Surrogate-model predictions (not simulated directly)

When Ga6Cr6Hf (space group No. 44) is calculated with ML-r²SCAN, the bulk modulus K is 97 GPa.